Approximate values: calculated results with some random noise added.

In this work, the valence band step from PtTeSe to PtSeTe for a vertical PtTeSe/PtSeTe heterostructure of monolayers (remark: this method failed a lab check: barrier for holes) at the approximate r2SCAN+rVV10 with HSE06 band edges level is 0.67 eV.
As for a vertical CdI2/BiBrTe heterostructure of monolayers (remark: this method failed a lab check: barrier for holes), the valence band step from CdI2 to BiBrTe with approximate r2SCAN+rVV10 with HSE06 band edges comes out at 0.69 eV.
In approximate r2SCAN+rVV10 with HSE06 band edges, the valence band step from MgBr2 to PbI2 associated with a vertical MgBr2/PbI2 heterostructure of monolayers (remark: this method failed a lab check: barrier for holes) is 0.9 eV.
The valence band step from WSSe to MoS2 for a vertical WSSe/MoS2 heterostructure of monolayers (remark: this method failed a lab check: barrier for holes), according to approximate r2SCAN+rVV10 with HSE06 band edges, is -0.72 eV.
The approximate r2SCAN+rVV10 with HSE06 band edges number for the valence band step from GaSe to WTeS of a vertical GaSe/WTeS heterostructure of monolayers (remark: this method failed a lab check: barrier for holes) is about 0.7 eV.
In the approximate r2SCAN+rVV10 with HSE06 band edges description of a vertical MoTeSe/WSe2 heterostructure of monolayers (remark: this method failed a lab check: barrier for holes), the valence band step from MoTeSe to WSe2 is about 0.1 eV.
The approximate r2SCAN+rVV10 with HSE06 band edges prediction for the valence band step from HfS2 to GeSe of HfS2 on GeSe (remark: unreliable, as it has next to no gap; this method failed a lab check: barrier for holes) is 1.66 eV.
The approximate r2SCAN+rVV10 with HSE06 band edges value of the valence band step from HfS2 to SiH for a vertical HfS2/SiH heterostructure of monolayers (remark: this method failed a lab check: barrier for holes) is about 1.18 eV.
Approximate r2SCAN+rVV10 with HSE06 band edges puts the valence band step from PtSeTe to SnS for a vertical PtSeTe/SnS heterostructure of monolayers (remark: this method failed a lab check: barrier for holes) at about -0.97 eV.
